# Predictions of a model fitted to DFT for real and hypothetical materials

Crystal	Symmetry	Case	Method	Remark	Result
Mg$_6$TiO$_8$	Fm$\bar{3}$m, #225	Tm replacing Mg (Tm$_{Mg}$)	ML-r2SCAN with HSE06 band edges	further charges may be stable; 4f levels left out	(+1/0) donor level above the valence band 4.7 eV
BaDy$_2$CoO$_5$	Pnma, #62	-	ML-HSE	-	ε$_∞$ 4.2
Rh3NiSn4	Pm	-	ML-r²SCAN	-	plasma energy 4.4 eV
Al$_5$Re$_6$Au$_5$	Pmn2$_1$, #31	-	ML-r²SCAN	-	predicted band gap E$_g$ 0.0 eV
I$\bar{4}$ ZnIn$_2$Se$_4$(100)/R$\bar{3}$ ZnSnF$_6$(01$\bar{1}$2) heterostructure	-	-	ML-r2SCAN+rVV10 with HSE06 band edges	-	valence band step from ZnSnF$_6$ to ZnIn$_2$Se$_4$ 4.6 eV
C15H9BrN2O	P-1	-	ML-r2SCAN+rVV10	-	CBM effective mass 6 m₀
PdCl$_2$ (palladium dichloride)	R$\bar{3}$m, #166	-	ML-r2SCAN+rVV10	-	effective hole mass 2.7 m₀
amorphous Al76Co24 oxide	-	-	ML-r²SCAN	a learned potential made the glass	low-frequency dielectric constant 10